Values estimated by a neural network for materials that may not exist:

ML-DFT (r2SCAN) gives In2Ra3S5Cl2 (space group I4/mmm) a mh* of 1.19 m0.

ML-r2SCAN+rVV10 predicts that CsNa2RbBr4 (space group Cmcm) has a mh* of 3.5 m0.

ML-r2SCAN, averaged at 300 K, over all directions predicts that aluminum tungsten nitride (Al2WN4) (space group R-3) has a direction-averaged hole mass of 2.47 m0.

ML-DFT (r2SCAN) predicts that K2At4S3 (space group Pmmn) has a mh* of 0.86 m0.

ML-r2SCAN+rVV10 predicts that Ba8Sb5H (space group I-4) has a mh* of 0.84 m0.

an ML model of a calculation of effective masses (r2SCAN on HSE06's structure, without spin-orbit coupling) gives barium ruthenium tantalum oxide (BaRuTaO6) (space group P312) a direction-averaged hole mass of 6.5 m0.

ML-r2SCAN+rVV10 predicts that OH8P10 (space group P-1) has a mh* of 3.18 m0.

ML-r2SCAN+rVV10 gives In4Cs2TeH10O (space group P21/c) a mh* of 1.93 m0.